Every entry in this file is a machine-learned estimate of what the listed functional would return, not a calculated or measured result. Some random noise has been added.

With exchange and correlation described by ML-r2SCAN, the minimum segregation energy (interface minus semiconductor interior, at the most favourable site) for the Na_i defect where Ca5Ge3 meets Si(110) (remark: an idealized interface) is -1.1 eV.
For interstitial Cr where a-HfSiO4 meets Si(100) (remark: an idealized interface; a learned potential made the glass), the minimum segregation energy (interface minus semiconductor interior, at the most favourable site) at the ML-r2SCAN level of theory is -0.14 eV.
Going by ML-r2SCAN, the interfacial segregation energy (energy at the preferred interface site, taking the semiconductor interior as zero) for one In atom in place of a host Si atom at the Si(111) face beneath a layer of TiPt3 (remark: an idealized interface) should be about -1.0 eV.
Within ML-r2SCAN, the work of separation after relaxation for the interface between Ir(001) and ruthenium diboride-type RuB2(110) containing 1.0e15 Cl atoms per square centimetre (remark: not checked against measurements) comes to 0.7 J/m2.
Checked the ML-HSE06 neutral-interstitial binding energy for the defect in diamond-cubic germanium made by adding interstitial Cu to a dopant-vacancy complex of composition P4V and got 3.69 eV.
With ML-HSE06, the trap binding energy (last interstitial only, all species neutral, positive if trapped) for an interstitial Au atom trapped by a vacant site bordered by one B in substitutional positions in diamond-cubic germanium is about 5.2 eV.
The work of separation (relaxed separated slabs minus the joined interface, per unit area, with the impurity on its preferred side) obtained with ML-r²SCAN+rVV10 for TiN(001) on fluorite-type NiSi2(110) with S at an areal density of 9.8 nm^-2 between them (remark: this method has passed no lab check, and failed one on pairs that react) is 1.68 J/m2.
Checked the ML-HSE06 Eb for neutral pair from neutral constituents (energy released on pairing) for the phosphorus–zinc complex (PO–ZnIn) in bixbyite In2O3 (Ia-3, #206) and got 1.58 eV.
Checked the ML-HSE06 association energy (neutral pair from neutral constituents, isolated defects minus complex) for a Li–Ag defect pair (Li_i–Ag_In) in CuAu-I ordered InGaAs2 (P-4m2, no. 115, ordered arrangement of the alloy atoms) and got 0.9 eV.
Our ML-r2SCAN estimate of the bulk-to-interface segregation energy for the Fe interstitial at the boundary between Si(110) and a film of Al (remark: an idealized interface) is -2.9 eV.
Within ML-HSE06, the association energy (positive = bound) for neutral defects for a defect pair of a substitutional Mo dopant and an interstitial Pt atom (Mo_Si–Pt_i) in diamond cubic Si (Fd-3m, #227) comes to 1.7 eV.
Q: What is the ML-HSE06 pair binding energy (> 0 is attractive) for neutral defects for H on Te's site next to interstitial Ag in zinc-blende CdTe (F-43m)? A: 0.3 eV.
Here the association energy (neutral defects, isolated defects minus complex) for a complex of an Au interstitial and F incorporated on the Si sublattice (Au(i)–F(Si)) in zincblende Si0.5Ge0.5 (F-43m, ordered alloy structure) is given by ML-HSE06 as 3.1 eV.
This section concerns the Hf5Ga3/SiGe(110) interface with a substitutional Zn atom (remark: an idealized interface), whose bulk-to-interface segregation energy in ML-r2SCAN is -1.27 eV.
Modelling Al(111) on molybdenum disilicide-type MoSi2(101) with 1.2e15 B atoms per square centimetre between them (remark: not checked against measurements) with ML-r2SCAN, one finds that the relaxed separation work is 1.69 J/m2.
With exchange and correlation described by ML-HSE06, the pair dissociation energy (energy needed to split the neutral pair into isolated neutral defects) for La substituting for W as a nearest neighbour of an added Ti atom on top of the layer in 1L-WS2 is 2.63 eV.
